Al3 Au2 La1(113̄) surface [No. 12] | ML-RPBE | nitrogen adsorption energy calculated with the RPBE functional -1.1 eV
Au1 C3 Nb2 Ta2(0001) surface [No. 194] | ML-RPBE | hydrogen adsorption energy calculated with the RPBE functional -0.2 eV
YNi2Pb [Fm-3m], (110) surface | an ML model of the study of adsorption in HSE06+D4 (starting from r2SCAN's structures) | energy of adsorption of oxygen from D4-corrected HSE06 -1.7 eV
Ba3 La1 Sb4 Y1(1̄11) surface [No. 2] | ML-RPBE | carbon adsorption energy calculated with the RPBE functional 3.9 eV
C1 Ca1 Fe2 Si1(021) surface [No. 63] | an ML model of the study of adsorption in HSE06+D4 (starting from r2SCAN's structures) | ΔE_ads(OH) at the HSE06-D4 level -1.8 eV
N4 Ta1 Zr3(201) surface [No. 65] | an ML model of the study of adsorption in HSE06 (starting from r2SCAN's structures) | hydrogen adsorption energy calculated with the HSE06 hybrid functional -0.6 eV
Co1 Fe1 Ni6(113) surface [No. 123] | ML-RPBE | HCOO adsorption energy (RPBE) -1.1 eV
Be3Ga7Cu3Hg2S13 [P212121], (001) surface | ML-RPBE | hydrogen adsorption energy calculated with the RPBE functional 0.3 eV
C2 Cs1 K1 Pd1(101̄) surface [No. 12] | an ML model of the study of adsorption in HSE06+D4 (starting from r2SCAN's structures) | ΔE_ads(HCOO) at the HSE06-D4 level -1.5 eV
Co1 K1 S2(011̄2) surface [No. 164] | ML-RPBE | hydrogen adsorption energy calculated with the RPBE functional 0.2 eV
Li7CuSi2 [Pnma], (010) surface | ML-r²SCAN | r²SCAN adsorption energy of S -2.6 eV
Ca1 S6 V2(101̄) surface [No. 12] | ML-RPBE | hydrogen adsorption energy calculated with the RPBE functional -0.1 eV